formula; symmetry; theory; cohesive energy [eV/atom]
calcium copper palladium phosphide CaCu5PdP2; P4/mmm, no. 123; ML-r2SCAN; 4.01
CNa2NdO7P; P2_1/m, no. 11; ML-r2SCAN; 5.67
Zn5In3Ir4Pt6Au2; Cmmm; ML-r2SCAN; 4.51
C5GeNa4; P-1, no. 2; ML-r2SCAN; 4.58
Cu3In16La2Pd5W9; P-4m2, no. 115; ML-r2SCAN; 4.42
potassium barium fluoride K2BaF4; Pbam, no. 55; ML-r2SCAN; 4.46
copper germanide Cu2Ge; P-3, no. 147; ML-r2SCAN; 3.79
GdNp2OP; P2_1/m, no. 11; ML-r2SCAN; 5.72
cadmium silver antimonide Cd14AgSb; P-6m2, no. 187; ML-r2SCAN; 1.67
scandium rhodium carbide Sc2RhC2; P4/mbm, no. 127; ML-r2SCAN; 6.42
indium iridium antimonide In2Ir5Sb; Pbam, no. 55; ML-r2SCAN; 5.39
O5SbV; P1, no. 1; ML-r2SCAN; 4.98
BeFNO3; R3, no. 146; ML-r2SCAN+rVV10; 4.51
cerium gadolinium chromium nitride CeGd3Cr2N6; Immm, no. 71; ML-r2SCAN; 5.74
copper antimonide CuSb2; Pnnm, no. 58; ML-r2SCAN; 2.93
B3LuN6SrTh; C2, no. 5; ML-r2SCAN; 6.51